Machine-learning estimates, not calculations

surrogate r2SCAN+rVV10 predicts that tetragonal Pr2O2Te(101) grown on rhombohedral Sr2NI(11-20) has a separation work of 1.04 J m⁻².

surrogate r2SCAN+rVV10 predicts that Pnma NiSi(111) on P42/nmc HgI2(001) (remark: this method failed a lab check: work of separation) has a separation work of 0.97 J m⁻².

surrogate r2SCAN+rVV10 predicts that orthorhombic FeB(210) grown on cubic NiO(100) (remark: this method failed a lab check: work of separation) has a separation work of 1.23 J m⁻².

surrogate r2SCAN+rVV10 predicts that Zn(0001) on SrO-terminated SrTiO3(001) (cubic perovskite structure) (remark: this method failed a lab check: a work of adhesion's change between two substrates) has an ideal work of separation (W_sep) of 0.66 J m⁻².

surrogate r2SCAN+rVV10 gives P6/mmm MgB2(0001) on C2/c Ta2O5(100) (remark: this method failed a lab check: work of separation) a separation work of 1.12 J m⁻².

surrogate r2SCAN+rVV10 gives I41md NbAs(101) on I4/mcm Ta2Si(101) a separation work of 3.24 J m⁻².

surrogate r2SCAN+rVV10 predicts that orthorhombic ZnO2H2(001) grown on rhombohedral B6O(10-11) has a separation work of 2.81 J m⁻².

surrogate r2SCAN+rVV10 gives cubic Ca4Al6O13(100) grown on orthorhombic PbCl2(100) a separation work of 0.71 J m⁻².